Pd(001)/MgTiO3(10−14) (ilmenite type) stack by ML-r2SCAN+rVV10 with HSE06 band edges -> Schottky barrier to the conduction band 1.7 eV
Cu3Au(111)/HfO2(111) (baddeleyite structure) stack by ML-r2SCAN+rVV10 with HSE06 band edges -> Schottky barrier to the conduction band 1.9 eV
Ni(001) on Na2O(111) (antifluorite structure) by ML-r2SCAN+rVV10 with HSE06 band edges -> Schottky barrier to the conduction band 2.5 eV
Au(111)/Ta3N5(110) (pseudobrookite type) stack by ML-r2SCAN+rVV10 with HSE06 band edges -> Schottky barrier to the conduction band 0.6 eV
Hf(0001) on AlN(10−10) (wurtzite structure) by ML-r2SCAN+rVV10 with HSE06 band edges -> Schottky barrier to the conduction band 2.5 eV
NiAl(110) on NaF(001) (rock salt structure) by ML-r2SCAN+rVV10 with HSE06 band edges -> Schottky barrier to the conduction band 3.3 eV
Cu3Au(111)/Al-terminated LiAlO2(101) (γ-LiAlO2 type) stack by ML-r2SCAN+rVV10 with HSE06 band edges -> Schottky barrier to the conduction band 3.4 eV
Pd(111)/K-terminated KMgF3(001) (cubic perovskite type) stack by ML-r2SCAN+rVV10 with HSE06 band edges -> Schottky barrier to the conduction band 5.9 eV
K(110)/ThO2(111) (fluorite type) stack by ML-r2SCAN+rVV10 with HSE06 band edges -> Schottky barrier to the conduction band 1.1 eV
Sc(0001) on BaO(110) (rock salt structure) by ML-r2SCAN+rVV10 with HSE06 band edges -> Schottky barrier to the conduction band -0.2 eV
Al(111)/LaAlO3(11−20) (rhombohedral perovskite type) stack by ML-r2SCAN+rVV10 with HSE06 band edges -> Schottky barrier to the conduction band 1.0 eV
Ag(001)/MgWO4(−111) (wolframite type) stack by ML-r2SCAN+rVV10 with HSE06 band edges -> Schottky barrier to the conduction band 0.5 eV
Hf(0001) on WO3(010) (monoclinic tungsten trioxide structure) by ML-r2SCAN+rVV10 with HSE06 band edges -> Schottky barrier to the conduction band -0.1 eV
Pd(001)/BaO-terminated BaTiO3(001) (cubic perovskite type) stack by ML-r2SCAN+rVV10 with HSE06 band edges -> Schottky barrier to the conduction band 1.8 eV
Pt3Sn(111)/ZnF2(100) (rutile type) stack by ML-r2SCAN+rVV10 with HSE06 band edges -> Schottky barrier to the conduction band 1.5 eV
CuPd(110)/LiNbO3(11−20) (lithium niobate type) stack by ML-r2SCAN+rVV10 with HSE06 band edges -> Schottky barrier to the conduction band 1.1 eV